crystal & functional & remark & barrier height for holes going from AlP to Ge0.9375Sn0.0625 [eV] \\
\hline
AlP/Sn0.0625Ge0.9375 interface, pseudomorphic on Si0.5Ge0.5(001) & ML-HSE06 with spin–orbit coupling & this method failed a lab check & -1.8 \\